Estimates from a network trained on simulations for possibly hypothetical materials (not calculations):

According to ML-r²SCAN, the a-SiO$_{2}$/a-HfO$_{2}$ interface with Dy–V oxide interlayer (cation ratio 50:50) (remark: a learned potential made the glass; this method failed a lab check; the HfO2 is largely crystalline) has a Vth change of -0.22 V.

At the ML-r²SCAN level, the a-SiO$_{2}$/a-HfO$_{2}$ interface with Ti–B oxide interlayer (cation ratio 75:25) (remark: a learned potential made the glass; this method failed a lab check; the HfO2 is largely crystalline) shows a Vth change of -0.10 V.

According to ML-r²SCAN, the a-SiO$_{2}$/a-HfO$_{2}$ interface with Sc–Lu oxide interlayer (cation ratio 75:25) (remark: a learned potential made the glass; this method failed a lab check; the HfO2 is largely crystalline) has a Vth change of -0.15 V.

At the ML-r²SCAN level, the a-SiO$_{2}$/a-HfO$_{2}$ interface with Te–Sr oxide interlayer (cation ratio 75:25) (remark: a learned potential made the glass; this method failed a lab check; the HfO2 is largely crystalline) shows a Vth change of -0.89 V.

At the ML-r²SCAN level, the a-SiO$_{2}$/a-HfO$_{2}$ interface with W–Li oxide interlayer (cation ratio 75:25) (remark: a learned potential made the glass; this method failed a lab check; the HfO2 is largely crystalline) shows a Vth change of -0.49 V.

According to ML-r²SCAN, the a-SiO$_{2}$/a-HfO$_{2}$ interface with P–Tb oxide interlayer (cation ratio 75:25) (remark: a learned potential made the glass; this method failed a lab check; the HfO2 is largely crystalline) has a Vth change of -0.42 V.

According to ML-r²SCAN, an amorphous SiO$_{2}$/HfO$_{2}$ stack with an oxide layer whose cations are 50% barium and 50% thallium at a combined areal density of 3.6×10¹⁴ cm⁻² (remark: a learned potential made the glass; this method failed a lab check; the HfO2 is largely crystalline) has a Vth change of -1.28 V.

At the ML-r²SCAN level, the a-SiO$_{2}$/a-HfO$_{2}$ interface with Al–Rb oxide interlayer (cation ratio 75:25) (remark: a learned potential made the glass; this method failed a lab check; the HfO2 is largely crystalline) shows a Vth change of -0.57 V.

According to ML-r²SCAN, the a-SiO$_{2}$/a-HfO$_{2}$ interface with La–Tc oxide interlayer (cation ratio 75:25) (remark: a learned potential made the glass; this method failed a lab check; the HfO2 is largely crystalline) has a Vth change of -0.53 V.

At the ML-r²SCAN level, amorphous SiO2/HfO2 with an oxide layer of 75% Pr and 25% Sc (remark: a learned potential made the glass; this method failed a lab check; the HfO2 is largely crystalline) shows a Vth change of -0.52 V.

At the ML-r²SCAN level, amorphous SiO2/HfO2 with an oxide layer of Zr, at 3.6×10¹⁴ cations/cm² (remark: a learned potential made the glass; this method failed a lab check; the HfO2 is largely crystalline) shows a Vth change of -0.09 V.

According to ML-r²SCAN, amorphous SiO2/HfO2 with an oxide layer of 75% Nd and 25% Sr (remark: a learned potential made the glass; this method failed a lab check; the HfO2 is largely crystalline) has a Vth change of -0.77 V.